| Crystal | Symmetry | Case | Theory | Surface energy [J/m2] |
|---|---|---|---|---|
| monoclinic Ca2TaAl7W3N16 | P21/c, monoclinic | (120) surface plane | ML-r²SCAN | 1.62 |